Surrogate-model predictions

When I41/amd TbVO4(100) on P-3m1 Hf2N2S(0001) is calculated with ML-r²SCAN+rVV10, the work of separation is 1.2 J/m^2.
When hexagonal ZrB$_{2}$(10$\bar{1}$1)/cubic Rh(111) is calculated with ML-r²SCAN+rVV10, the work of separation is 5.04 J/m^2.
We ran ML-r²SCAN+rVV10 on P6/mmm LaGa2(0001) on Im-3m Cr(110) and found that its work of separation is 3.32 J/m^2.
When cubic Cr(110)/HfO$_{2}$(210) (Pca2$_{1}$) is calculated with ML-r²SCAN+rVV10 (remark: this method failed a lab check: work of separation), the work of separation is 1.88 J/m^2.
When cubic SrS(100)/cubic BaF$_{2}$(110) is calculated with ML-r²SCAN+rVV10, the work of separation is 0.78 J/m^2.
We ran ML-r²SCAN+rVV10 on orthorhombic CaZrO$_{3}$(100)/cubic NaCl(100) and found that its work of separation is 0.49 J/m^2.
We ran ML-r²SCAN+rVV10 on W(100) (Im$\bar{3}$m)/tetragonal Ni$_{2}$B(211) and found that its work of separation is 5.7 J/m^2.
We ran ML-r²SCAN+rVV10 on cubic LiI(111)/trigonal CaMg$_{2}$Bi$_{2}$(0001) and found that its work of separation is 0.5 J/m^2.